{"compound": "kusachiite (bismuth cuprate)", "method": "ML-r2SCAN shifted to the HSE06 gap", "refractive index at 589 nm (across c)": 2.39}
{"compound": "Sr3BiTa3O12", "space_group": "R3m", "method": "ML-r2SCAN shifted to the HSE06 gap", "refractive index at 589 nm (across c)": 2.21}
{"compound": "NaLaSe2", "space_group": "R-3m", "method": "ML-r2SCAN+rVV10 shifted to the HSE06 gap", "refractive index at 589 nm (across c)": 2.54}
{"compound": "Mg3TiO8", "space_group": "R-3m", "method": "ML-r2SCAN+U+rVV10 shifted to the HSE06 gap", "refractive index at 589 nm (across c)": 1.85}
{"compound": "Rb2PdBr4Cl2", "space_group": "I4/mmm", "method": "ML-r2SCAN+rVV10 shifted to the HSE06 gap", "refractive index at 589 nm (across c)": 2.88}
{"compound": "SrCdNiF6", "space_group": "P-31c", "method": "ML-r2SCAN+U shifted to the HSE06 gap", "refractive index at 589 nm (across c)": 1.50}
{"compound": "Ca3Cu2O4Br2", "space_group": "I4/mmm", "method": "ML-r2SCAN shifted to the HSE06 gap", "refractive index at 589 nm (across c)": 2.47}
{"compound": "CePuO4", "space_group": "R-3m", "method": "ML-r2SCAN shifted to the HSE06 gap", "refractive index at 589 nm (across c)": 2.61}
{"compound": "SrMgNiF6", "space_group": "P-31c", "method": "ML-r2SCAN+U shifted to the HSE06 gap", "refractive index at 589 nm (across c)": 1.43}
{"compound": "RbTl2GdCl6", "space_group": "R3", "method": "ML-r2SCAN+rVV10 shifted to the HSE06 gap", "refractive index at 589 nm (across c)": 1.79}
{"compound": "Np2Tl3SbTe6", "space_group": "R-3c", "method": "ML-r2SCAN+rVV10 shifted to the HSE06 gap", "refractive index at 589 nm (across c)": 4.72}
{"compound": "K2Eu(SeO3)2", "space_group": "R-3m", "method": "ML-r2SCAN shifted to the HSE06 gap", "refractive index at 589 nm (across c)": 1.85}
{"compound": "SbYO2Te", "space_group": "I4mm", "method": "ML-r2SCAN shifted to the HSE06 gap", "refractive index at 589 nm (across c)": 3.95}
{"compound": "SnHg4CS4", "space_group": "P-3m1", "method": "ML-r2SCAN+rVV10 shifted to the HSE06 gap", "refractive index at 589 nm (across c)": 3.33}
{"compound": "Rb3Sc3US8", "space_group": "R-3m", "method": "ML-r2SCAN+rVV10 shifted to the HSE06 gap", "refractive index at 589 nm (across c)": 2.31}
{"compound": "Pb2CuO2F2", "space_group": "I4/mmm", "method": "ML-r2SCAN+rVV10 shifted to the HSE06 gap", "refractive index at 589 nm (across c)": 2.44}